Surrogate-model predictions

Crystal & Symmetry & Case & Functional & Migration barrier [eV] \\
\hline
rutile GeO$_{2}$ & - & Ge-vacancy-assisted migration of Ge-site Lu, -5 charge state & ML-estimated r2SCAN meta-GGA & 2.68 \\
ZrO2 & P21/c & Fe migration by the vacancy mechanism, monoclinic, on Zr's site, paired with a vacancy of Zr, charge 0 & estimated r2SCAN meta-GGA & 3.35 \\
β-Ga$_{2}$O$_{3}$ & - & Ni$_\text{i}$ migration, neutral & surrogate HSE06 hybrid DFT & 0.36 \\
orthorhombic YF$_{3}$ & - & Ca$_\text{i}$ migration, +2 charge state & ML-predicted r2SCAN meta-GGA & 1.6 \\
cuprite Cu$_{2}$O & - & Y$_\text{i}$ migration, +3 charge state & surrogate HSE06 hybrid DFT & 0.7 \\
zinc blende AlAs & - & Al-vacancy-assisted migration of Al-site Lu, -3 charge state & surrogate HSE06 hybrid DFT & 2.17 \\
3C-SiC & - & Be$_\text{i}$ migration, neutral & ML-estimated r2SCAN meta-GGA & 2.06 \\
zinc blende ZnS & - & Al$_\text{i}$ migration, +1 charge state & surrogate HSE06 hybrid DFT & 1.04 \\
α-quartz SiO$_{2}$ & - & Pd$_\text{i}$ migration, +2 charge state & estimated r2SCAN meta-GGA & 0.51 \\
Al2O3 & R-3c & W migration by the interstitial mechanism, corundum, charge 0 & ML-predicted r2SCAN meta-GGA & 2.32 \\
garnet Al$_{5}$Y$_{3}$O$_{12}$ & - & Ga$_\text{i}$ migration, +3 charge state & ML-estimated r2SCAN meta-GGA & 0.83 \\
bulk 2H-WSe$_{2}$ & - & B$_\text{i}$ migration, +3 charge state & estimated HSE06 hybrid DFT & 1.22 \\